calcium nitride fluoride (Ca2NF) (Pnma); ML-DFT-HSE06; total magnetic moment per atom: 0.000 μB per atom
Sr6SbAsCl6 (Pm-3m); ML-r2SCAN+rVV10 shifted to the HSE06 gap; absorption coefficient at 589 nm from direct transitions: 1.8 per μm
amorphous Te-Y-O (cation ratio Te:Y = 53:47); ML-r2SCAN with HSE06's shift (remark: a learned potential made the glass; this method failed a lab check); RI at 633 nm: 2.039
CuAl2O(BO3)2 (R-3c), at 300 K; ML-DFT-r2SCAN; frequency below which phonons contribute 50% of κ_L: 102 1/cm
Sr2LaCu3O6 (P4/mmm); ML-DFT-r2SCAN; cell volume per atom: 14.2 A^3/atom
Ti4Mo (I4/mmm); ML-DFT-r2SCAN; optical dielectric constant (real part, 633 nm): -1.1
NiCo2Se2 (Ibam); ML-DFT-r2SCAN; interband ε_2 averaged over 800–2500 nm: 40.4
CaHfSe2S (P4/mmm); ML-r2SCAN+rVV10 shifted to the HSE06 gap; absorption coefficient at 589 nm from direct transitions: 8.0 per μm
YCrBiS3 (Imm2); ML-r2SCAN+rVV10; ε_2 at 1.5 eV excluding the intraband (Drude) term: 5.38
Sr2CuSb2 (Cmmm); ML-r2SCAN+rVV10; single-crystal elastic constant C33: 69 GPa
SrMg3Si2IrAu (I-4m2); ML-DFT-r2SCAN; luminous transmittance T_lum for a 10 nm thin film: 31.9 %
SrIrGa2 (R-3m); ML-DFT-r2SCAN; R at λ = 633 nm: 57.6 %
Ni3RuSb3 (C2/m); ML-DFT-r2SCAN; universal anisotropy: 0.34
tetragonal Hf3Ge2(111)/orthorhombic Ta3N5(001); ML-r2SCAN+rVV10; shortest interatomic distance across the interface: 2.04 Å
Tl2RbVF6 (R-3m); ML-r2SCAN+U shifted to the HSE06 gap; ideal solar cell efficiency η (thickness L = 0.5 μm, direct absorption): 0.0 %
Al2AsP (Pmc21), P on As's site, in the growth that favours it most; ML-r2SCAN with HSE06 band edges (remark: further charges may be stable); formation energy E_f of the defect with charge +1 for a Fermi level at the top of the valence band: 0.32 eV
Sr2CdSe3 (Pnma); ML-r2SCAN+rVV10; predicted smallest direct gap including spin–orbit coupling (SOC): 1.99 eV
calcium orthotellurate (Ca3TeO6) (R3), at 300 K; ML-DFT-r2SCAN; median τ of heat-carrying phonons: 11.1 ps
Tl2AgBr2Cl (Cm); ML-r2SCAN+rVV10; electron density-of-states effective mass: 0.92 m_0
YAgOTe (P4/nmm); ML-r2SCAN shifted to the HSE06 gap; ideal solar cell efficiency η (thickness L = 0.5 μm, direct absorption): 17.0 %
ScIrAuSn (F-43m); ML-DFT-r2SCAN; absorptive part ε_2 of the complex permittivity for 633 nm light: 14.3
CuAlCOCl4 (P-1); ML-r2SCAN+rVV10 shifted to the HSE06 gap; Δn at 589 nm: 0.131
YPd2P2 (I4/mmm); ML-DFT-r2SCAN; R at λ = 650 nm: 46.6 %
Ca2RuMgN (P4/mmm); ML-DFT-r2SCAN; mass density: 3.62 g/cm3
CsCl-type TbZn(110) deposited on orthorhombic Sb2Se3(100); ML-r2SCAN+rVV10 with HSE06 band edges (remark: this method failed a lab check; 4f levels left out); hole Schottky barrier: 0.99 eV
Pd6In2B (Pmc21); ML-DFT-r2SCAN; CIELAB lightness L*: 81.3
SrGa2Si2O8 feldspar, O self-interstitial, in the growth that favours it most; ML-r2SCAN with HSE06 band edges (remark: further charges may be stable); formation energy E_f of the defect with charge +2 for a Fermi level at the top of the valence band: 1.18 eV
potassium oxide (K2O) (Fm-3m); ML-r2SCAN and r2SCAN+rVV10; highest LO frequency of the IR-active modes: 349 1/cm
B5H5NIBr (P-1); ML-r2SCAN+rVV10; cohesive energy per atom: 4.23 eV per atom
LaGaP2Se6 (P-31c); ML-r2SCAN+rVV10; single-crystal elastic constant C33: 23 GPa
Cu2As2S5 (C2/m); ML-r2SCAN+rVV10; cohesive energy per atom with spin-orbit coupling (SOC): 3.44 eV per atom
Pt3GeSe5 (P1); ML-r2SCAN+rVV10; bulk modulus −V(∂P/∂V): 76 GPa